# Values estimated by a neural network for real and hypothetical materials (not calculations)

ML-r²SCAN+rVV10 with HSE06 band edges predicts that potassium tantalate (110) covered by aluminum (001) has an electron barrier of -0.55 eV.

ML-r²SCAN+rVV10 with HSE06 band edges gives baddeleyite-structured zirconia (001) covered by iron (110) an electron barrier of 1.22 eV.

ML-r²SCAN+rVV10 with HSE06 band edges predicts that Si-terminated lanthanum oxyorthosilicate (010) covered by gold (111) has an electron barrier of 3.15 eV.

ML-r²SCAN+rVV10 with HSE06 band edges predicts that beryllium aluminate (100) covered by silver (111) has an electron barrier of 5.42 eV.

ML-r²SCAN+rVV10 with HSE06 band edges predicts that TiN(001) on SnO2(110) (rutile structure) has an electron barrier of -0.60 eV.

ML-r²SCAN+rVV10 with HSE06 band edges gives tellurium dioxide (101) covered by gallium (010) an electron barrier of 1.52 eV.

ML-r²SCAN+rVV10 with HSE06 band edges gives strontium hafnate (001) covered by lanthanum (001) an electron barrier of 0.88 eV.

ML-r²SCAN+rVV10 with HSE06 band edges gives indium tantalate (010) covered by iridium (001) an electron barrier of 1.95 eV.

ML-r²SCAN+rVV10 with HSE06 band edges predicts that Al(111) on GeO2(100) (rutile structure) has an electron barrier of -0.09 eV.

ML-r²SCAN+rVV10 with HSE06 band edges predicts that lithium phosphate (010) covered by zinc (0001) has an electron barrier of 4.28 eV.

ML-r²SCAN+rVV10 with HSE06 band edges gives magnesium oxide (110) covered by ruthenium (0001) an electron barrier of 3.14 eV.

ML-r²SCAN+rVV10 with HSE06 band edges predicts that lanthanum gallate (120) covered by copper (111) has an electron barrier of 2.44 eV.